# ML estimates for real and hypothetical materials (not calculations)

Formula, Symmetry, Method, Result
VRuRh₆, No. 123, ML-r²SCAN, μ0M 0.08 T
YAsTe, No. 129, ML-r2SCAN+rVV10, absorptive part ε2 of the complex permittivity for 633 nm light 4